Within ML-r2SCAN+U and HSE06, Co(SeO4)F [P-1] is found to have a highest infrared intensity among the vibrational modes of 1065 km/mol. Within ML-r2SCAN+rVV10 and r2SCAN, Al2 Ba1 S2 Te2 [No. 66] is found to have a highest infrared intensity among the vibrational modes of 839 km/mol. Ga3 I1 Na4 O12 Se3 [No. 218] was studied in ML-r²SCAN, where its highest infrared intensity among the vibrational modes equals 3923 km/mol. Within ML-r²SCAN, Al1 La1 N2 [No. 166] is found to have a highest infrared intensity among the vibrational modes of 2522 km/mol. Within ML-r2SCAN+U and HSE06, F5 In1 Sr1 [No. 15] is found to have a highest infrared intensity among the vibrational modes of 344 km/mol. Within ML-r2SCAN+rVV10 and r2SCAN, La3 Sc1 Te6 [No. 166] is found to have a highest infrared intensity among the vibrational modes of 989 km/mol. Within ML-r2SCAN+rVV10 and r2SCAN, Cl2 S2 Se1 [No. 109] is found to have a highest infrared intensity among the vibrational modes of 180 km/mol. Within ML-r²SCAN, Br12 Cl4 Ga3 Mg1 Pt4 [No. 112] is found to have a highest infrared intensity among the vibrational modes of 508 km/mol. Within ML-r2SCAN+U and HSE06, Li3Zr3V5Ni6O25 [Cm] is found to have a highest infrared intensity among the vibrational modes of 3801 km/mol. Within ML-r²SCAN, C₂₈H₂₆CuN₄O₁₀ [No. 2] is found to have a highest infrared intensity among the vibrational modes of 5437 km/mol. KC₂O₃N₂H₃ [No. 11] was studied in ML-r²SCAN, where its highest infrared intensity among the vibrational modes equals 3194 km/mol. Within ML-r²SCAN, NdYO3 [Pnma] is found to have a highest infrared intensity among the vibrational modes of 774 km/mol. Within ML-r²SCAN, O5 Pd1 Sr1 Tb2 [No. 127] is found to have a highest infrared intensity among the vibrational modes of 1352 km/mol. Within ML-r2SCAN+rVV10 and r2SCAN, germanium selenide [No. 160] is found to have a highest infrared intensity among the vibrational modes of 953 km/mol. Cu2 Ni2 O5 [No. 13] was studied in ML-r2SCAN+U and HSE06, where its highest infrared intensity among the vibrational modes equals 828 km/mol. HgZn4Te5 [P3m1] was studied in ML-r2SCAN+rVV10 and r2SCAN, where its highest infrared intensity among the vibrational modes equals 477 km/mol. CsPF6 [R-3] was studied in ML-r²SCAN, where its highest infrared intensity among the vibrational modes equals 1497 km/mol. BaCu2SnSeS3 [P1] was studied in ML-r2SCAN+rVV10 and r2SCAN, where its highest infrared intensity among the vibrational modes equals 265 km/mol. Within ML-r2SCAN+rVV10 and r2SCAN, Cd1 H4 Rb2 [No. 139] is found to have a highest infrared intensity among the vibrational modes of 4139 km/mol. Within ML-r2SCAN+rVV10 and r2SCAN, As1 Eu2 Ga2 P3 [No. 5] is found to have a highest infrared intensity among the vibrational modes of 660 km/mol. Within ML-r2SCAN and HSE06, Ca1 Gd1 N7 Si4 [No. 186] is found to have a highest infrared intensity among the vibrational modes of 3610 km/mol. Be3 P4 [No. 43] was studied in ML-r²SCAN, where its highest infrared intensity among the vibrational modes equals 372 km/mol. F6 O3 Re1 W2 [No. 2] was studied in ML-r2SCAN+rVV10 and r2SCAN, where its highest infrared intensity among the vibrational modes equals 2273 km/mol. C₂H₂AgN₇O₄ [No. 19] was studied in ML-r²SCAN, where its highest infrared intensity among the vibrational modes equals 989 km/mol. Within ML-r²SCAN, Ag2 Hg1 S3 Si1 Te1 [No. 8] is found to have a highest infrared intensity among the vibrational modes of 790 km/mol. Within ML-PBEsol+U, Mn1 O6 Pb2 Sr1 [No. 225] is found to have a highest infrared intensity among the vibrational modes of 5504 km/mol. Within ML-r²SCAN, As3 Be4 Cs1 [No. 166] is found to have a highest infrared intensity among the vibrational modes of 2087 km/mol. Within ML-r2SCAN+rVV10 and r2SCAN, Ba2 O2 S3 Sc1 Tl1 [No. 36] is found to have a highest infrared intensity among the vibrational modes of 1115 km/mol. Br6 Cs4 F6 Pd1 Ru1 [No. 143] was studied in ML-r2SCAN+rVV10 and r2SCAN, where its highest infrared intensity among the vibrational modes equals 680 km/mol. Within ML-r2SCAN and HSE06, Ba1 Ge4 N7 Yb1 [No. 1] is found to have a highest infrared intensity among the vibrational modes of 1919 km/mol. Ce1 Ni2 O4 [No. 141] was studied in ML-PBEsol+U, where its highest infrared intensity among the vibrational modes equals 2252 km/mol. AgPd(YF4)F2 [P1] was studied in ML-r²SCAN, where its highest infrared intensity among the vibrational modes equals 392 km/mol.